{"formula": "tetragonal CdZnTe2(100) [zincblende (110)]/pyroxene-type BiGaO3(010) heterojunction, fit 4", "xc": "ML-r2SCAN+rVV10 with HSE06 band edges", "conduction band step from BiGaO3 to CdZnTe2 [eV]": -0.13}
{"formula": "rhombohedral cesium oxide (10-14)/zircon-type zirconium silicate (110) heterojunction, fit 2", "xc": "ML-r2SCAN+rVV10 with HSE06 band edges", "conduction band step from ZrSiO4 to Cs2O [eV]": -0.23}
{"formula": "Pnma BaSi2O5(100) on Cmme Pb2OClF(001)", "xc": "ML-r2SCAN+rVV10 with HSE06 band edges", "conduction band step from Pb2OClF to BaSi2O5 [eV]": 3.48}
{"formula": "rhombohedral Ge4As2Te7(0001)/M'-GdTaO4(001) heterojunction", "xc": "ML-r2SCAN+rVV10 with HSE06 band edges", "remark": "4f levels left out", "conduction band step from GdTaO4 to Ge4As2Te7 [eV]": -1.64}
{"formula": "P63/mmc Na3P(0001) on P-3m1 CaMg2As2(0001)", "xc": "ML-r2SCAN+rVV10 with HSE06 band edges", "conduction band step from CaMg2As2 to Na3P [eV]": -0.96}
{"formula": "orthorhombic disilicon dinitride oxide (110)/cubic barium stannate (110) heterojunction", "xc": "ML-r2SCAN+rVV10 with HSE06 band edges", "conduction band step from BaSnO3 to Si2N2O [eV]": 5.06}
{"formula": "tetragonal barium orthostannate (001)/cation-ordered rock-salt lithium orthoniobate (100) heterojunction", "xc": "ML-r2SCAN+rVV10 with HSE06 band edges", "conduction band step from Li3NbO4 to Ba2SnO4 [eV]": -0.39}
{"formula": "rhombohedral Ba3W2O9(01-12)/trigonal gallium phosphate (10-10) heterojunction", "xc": "ML-r2SCAN+rVV10 with HSE06 band edges", "conduction band step from GaPO4 to Ba3W2O9 [eV]": 0.24}
{"formula": "tetragonal copper zinc germanium sulfide (110)/rhombohedral lanthanum aluminate (01-12) heterojunction", "xc": "ML-r2SCAN+rVV10 with HSE06 band edges", "conduction band step from LaAlO3 to Cu2ZnGeS4 [eV]": -1.91}
{"formula": "rhombohedral copper indium oxide (01-12)/orthorhombic molybdenum trioxide (100) heterojunction", "xc": "ML-r2SCAN+rVV10 with HSE06 band edges", "conduction band step from MoO3 to CuInO2 [eV]": 0.71}
{"formula": "trigonal silica(10-10)/rhombohedral RbLuSe2(10-14) heterojunction", "xc": "ML-r2SCAN+rVV10 with HSE06 band edges", "conduction band step from RbLuSe2 to SiO2 [eV]": 1.43}
{"formula": "monoclinic alumina(100)/cubic lithium chloride (100) heterojunction", "xc": "ML-r2SCAN+rVV10 with HSE06 band edges", "conduction band step from LiCl to Al2O3 [eV]": -1.34}
{"formula": "tetragonal barium titanate (100)/rhombohedral Te4O9(0001) heterojunction", "xc": "ML-r2SCAN+rVV10 with HSE06 band edges", "conduction band step from Te4O9 to BaTiO3 [eV]": 0.38}
{"formula": "hexagonal Ba4Ta2O9(0001)/cubic gallium arsenide (110) heterojunction", "xc": "ML-r2SCAN+rVV10 with HSE06 band edges", "conduction band step from GaAs to Ba4Ta2O9 [eV]": 4.02}
{"formula": "P63mc CdSe(0001)A on R-3m RbHoSe2(0001)", "xc": "ML-r2SCAN+rVV10 with HSE06 band edges", "remark": "4f levels left out", "conduction band step from RbHoSe2 to CdSe [eV]": -1.77}
{"formula": "cubic lutetium oxide (110)/cubic lanthanum phosphide (100) heterojunction", "xc": "ML-r2SCAN+rVV10 with HSE06 band edges", "conduction band step from LaP to Lu2O3 [eV]": 2.36}
{"formula": "P2/c NiWO4(010) on I-42d ZnGeP2(110)", "xc": "ML-r2SCAN+rVV10 with HSE06 band edges", "conduction band step from ZnGeP2 to NiWO4 [eV]": -0.14}
{"formula": "cubic barium fluoride (110)/rhombohedral zinc metatitanate (10-14) heterojunction", "xc": "ML-r2SCAN+rVV10 with HSE06 band edges", "conduction band step from ZnTiO3 to BaF2 [eV]": 2.27}
{"formula": "sulvanite-type copper vanadium selenide (110)/hexagonal tungsten diselenide (0001) heterojunction", "xc": "ML-r2SCAN+rVV10 with HSE06 band edges", "conduction band step from WSe2 to Cu3VSe4 [eV]": 0.77}
{"formula": "R3m Sb2TeSe2(0001) on R-3m BaTiF6(11-20)", "xc": "ML-r2SCAN+rVV10 with HSE06 band edges", "conduction band step from BaTiF6 to Sb2TeSe2 [eV]": -0.63}
{"formula": "F-43m CdTe(110) on F-43m SiC(110)", "xc": "ML-r2SCAN+rVV10 with HSE06 band edges", "conduction band step from SiC to CdTe [eV]": -0.26}
{"formula": "Pnnm InS(010) on Pnma Nd2S3(100)", "xc": "ML-r2SCAN+rVV10 with HSE06 band edges", "remark": "4f levels left out", "conduction band step from Nd2S3 to InS [eV]": 0.78}
{"formula": "cubic rubidium fluoride (100)/monoclinic LSO(10-1) heterojunction", "xc": "ML-r2SCAN+rVV10 with HSE06 band edges", "conduction band step from Lu2SiO5 to RbF [eV]": -0.75}
{"formula": "monoclinic yttrium orthosilicate (11-1)/cubic silicon(100) heterojunction", "xc": "ML-r2SCAN+rVV10 with HSE06 band edges", "conduction band step from Si to Y2SiO5 [eV]": 1.49}